To the reader: each result here is what a machine-learned model estimates the named functional would give, not a calculation or measurement. Some random noise has been added.

For reference, the ML-estimated HSE06 total association energy (energy released when the vacancy and all dopants come together, all species neutral) for the dopant-decorated vacancy B3GeV in Si (Fd-3m) is 2.56 eV.
Note on the AlCV cluster in silicon: total binding energy (energy released on assembling the neutral cluster from isolated neutral defects) with ML-estimated HSE06 is about 1.7 eV.
Within ML-estimated HSE06, the neutral-pair binding energy for the Ni_i defect and substitutional Ca on the Si site side by side in silicon comes to 2.5 eV.
ML-estimated HSE06 puts the neutral-pair binding energy (positive when the pair is more stable than its separate neutral parts) for the Cu interstitial next to Au on the Si sublattice in SiGe (F-43m) at 1.38 eV.
The ML-estimated HSE06 neutral-state binding energy for the nearest-neighbour pair of one N atom in an interstitial position and interstitial Pt in Si (Fd-3m) is about 2.3 eV.
The ML-estimated HSE06 pair binding strength (energy by which the neutral pair lies below its separate neutral constituents) for Hf on the Si sublattice in the first coordination shell of a single Fe atom replacing Si in SiGe is 0.40 eV.
ML-estimated HSE06 sequential binding energy (energy with which the preformed neutral cluster holds one further neutral interstitial) for O at an interstitial site attached to a vacancy whose nearest neighbours include four C in Ge: about 1.8 eV.
Next is the nearest-neighbour configuration of an extra Ru atom between lattice sites and a single Mo interstitial in germanium, where ML-estimated HSE06 puts the neutral-state binding energy at 1.45 eV.
[ML-estimated HSE06] The defect-defect binding energy for a defect pair in Si with substitutional Zr next to interstitial Co (remark: all defects neutral) is 1.81 eV.
The ML-estimated HSE06 prediction for the pairing energy (isolated neutral defects minus neutral pair, positive if bound) of an interstitial Ru atom as a nearest neighbour of an interstitial vanadium atom in SiGe, ordered as zinc blende (the real alloy is random) is 0.80 eV.
The predicted incremental interstitial binding energy for interstitial S bound to a single AsV defect in silicon (remark: all defects neutral), using ML-estimated HSE06, is 4.9 eV.
Going by ML-estimated HSE06, the full dissociation energy (cost of separating the cluster into a vacancy and individual dopants, all neutral) for the vacancy-centred TeCV cluster in Si (Fd-3m) should be 3.64 eV.
The pair stabilization energy (energy saved by combining two neutral defects into a neutral complex) for one N atom in an interstitial position in the first coordination shell of a single Si atom replacing Ge in germanium, according to ML-estimated HSE06, is 1.3 eV.
For Li at an interstitial site immediately neighbouring substitutional Cl in Ge (remark: all defects neutral), the ML-estimated HSE06 binding energy is about 1.3 eV.
